A fitted model's guesses for materials that may not exist.

crystal	theory	remark	work of separation [J/m²]
two-layer SnCr2S4	ML-r²SCAN+rVV10	this method failed a lab check	0.401
two-layer PbS	ML-r²SCAN+rVV10	this method failed a lab check	0.388